crystal	symmetry	case	theory	phonon thermal conductivity of the isotopically pure crystal [W m⁻¹ K⁻¹]
orthorhombic Cs3TaS4	#62	at 300 K	ML-r2SCAN+rVV10	0.293
In2OF5	C2/m	at 300 K	ML-r2SCAN meta-GGA	2.33
Ba2CaP2	P-3m1	at 300 K	ML-r2SCAN+rVV10	1.46
orthorhombic BaLaCuS3	#62	at 300 K	ML-r2SCAN meta-GGA	1.91